Surrogate-model predictions for possibly hypothetical materials:

Nb<sub>2</sub>Se<sub>9</sub> in P-1, #2, hydrogen interstitial (H<sub>i</sub>); ML-r2SCAN+rVV10 with HSE06 band edges (remark: further charges may be stable); (0/-) charge transition level above the VBM: 0.59 eV
amorphous Ni56H37Si7 at 2.226 g/cm³; ML-r2SCAN+rVV10 (remark: a learned potential made the glass); modulus of elasticity in tension: 138 GPa
Te<sub>4</sub>Pt<sub>2</sub>O in Fd-3m, #227; ML-DFT (r2SCAN); bulk modulus B<sub>0</sub>: 67 GPa
1:2 ordered perovskite Ba<sub>3</sub>MgTa<sub>2</sub>O<sub>9</sub>, pair of Mg_Ta and Ta_Mg antisite defects, charge: 0; ML-DFT (r2SCAN); energy required to interchange two atoms on nearby lattice sites: 1.66 eV
ordered HoSe<sub>0.5</sub>S<sub>0.5</sub> in R-3m, #166, (10-14) surface; ML-DFT (r2SCAN); surface energy γ: 0.64 J/m²
ErGeF<sub>7</sub> in P2<sub>1</sub>/c, #14; ML-DFT (r2SCAN); m<sub>e</sub>*: 0.72 m_0
SrZnV2O7 in P21/c, at 300 K; ML-DFT (r2SCAN); isotopically pure lattice thermal conductivity: 1.81 W/(m K)
amorphous 45.6SnO<sub>2</sub>·17Ga<sub>2</sub>O<sub>3</sub>·25.7ZnO·11.7SiO<sub>2</sub>; ML-r2SCAN+rVV10 (remark: a learned potential made the glass); modulus of elasticity in tension: 113 GPa